At the ML-r2SCAN+rVV10 level, Nd4IrCo (space group P4/mbm) shows a ΔEf of -0.27 eV atom⁻¹. According to ML-r2SCAN, monoclinic TiSn29O32C18 (space group #8) has a ΔEf of -0.94 eV atom⁻¹. According to ML-r2SCAN+rVV10, monoclinic Al2Hf3Ba4O15 (space group #9) has a ΔEf of -3.21 eV atom⁻¹. At the ML-r2SCAN level, cubic IrNiSc6 (space group #200) shows a ΔEf of -0.39 eV atom⁻¹.